Estimated by a model fitted to DFT

[ML-r2SCAN+rVV10] TbAs(100) (Fm-3m) on MgSb2O6(100) (P4_2/mnm) (remark: this method failed a lab check: work of separation): ideal work of separation (W_sep) = 1.59 J m-2
[ML-r2SCAN+rVV10] P63/mmc Ti2GaN(0001) on Pmn21 AgCu2PS4(010) (remark: this method failed a lab check: work of separation): ideal work of separation (W_sep) = 3.51 J m-2
[ML-r2SCAN+rVV10] Mo3Te4(10-11) (R-3) on ZnSiN2(010) (Pna2_1) (remark: this method failed a lab check: work of separation): ideal work of separation (W_sep) = 0.96 J m-2
[ML-r2SCAN+rVV10] Ru(0001) on IrO2(110) (rutile structure) (remark: this method has passed no lab check, and failed one on pairs that react): separation work = 2.99 J m-2
[ML-r2SCAN+rVV10] Au(110) (Fm-3m) on Er(10-10) (P6_3/mmc): ideal work of separation (W_sep) = 3.71 J m-2
[ML-r2SCAN+rVV10] GaF3(0001) (R-3c) on ZnO2H2(010) (P2_12_12_1): ideal work of separation (W_sep) = 1.82 J m-2
[ML-r2SCAN+rVV10] FePd(001) (P4/mmm) on Co3O4(100) (Fd-3m) (remark: this method failed a lab check: work of separation): ideal work of separation (W_sep) = 4.48 J m-2
[ML-r2SCAN+rVV10] Au(111) (Fm-3m) on NiSb(10-10) (P6_3/mmc): ideal work of separation (W_sep) = 1.58 J m-2
[ML-r2SCAN+rVV10] NbP(001) (I4_1md) on CuS(0001) (P6_3/mmc): ideal work of separation (W_sep) = 3.48 J m-2
[ML-r2SCAN+rVV10] Rh(111) (Fm-3m) on Pt(110) (Fm-3m): ideal work of separation (W_sep) = 4.15 J m-2
[ML-r2SCAN+rVV10] Pnma PtGe(001) on R-3m CuRhO2(11-20) (remark: this method failed a lab check: work of separation): ideal work of separation (W_sep) = 2.17 J m-2
[ML-r2SCAN+rVV10] WC(11-20) (P-6m2) on Dy2O2Te(101) (I4/mmm) (remark: this method failed a lab check: work of separation): ideal work of separation (W_sep) = 1.77 J m-2
[ML-r2SCAN+rVV10] R-3m CaGa2As2(10-14) on R-3c InBO3(10-14): ideal work of separation (W_sep) = 1.29 J m-2
[ML-r2SCAN+rVV10] B6O(10-11) (R-3m) on BaAl2O4(0001) (P6_322): ideal work of separation (W_sep) = 3.19 J m-2
[ML-r2SCAN+rVV10] Ni3Sn4(001) (C2/m) on ScGe(001) (Cmcm): ideal work of separation (W_sep) = 1.91 J m-2
[ML-r2SCAN+rVV10] P6222 TaGe2(0001) on F-43m AlSb(111)B (remark: this method failed a lab check: work of separation): ideal work of separation (W_sep) = 1.52 J m-2